Machine-learning estimates, not calculations

- ferroelectric orthorhombic HfO₂, Ta_Hf–Cd_Hf: ML-HSE06 pairing energy for Cd_Hf′ + Ta_Hf• → (Cd_Hf–Ta_Hf)× (positive if bound) 0.37 eV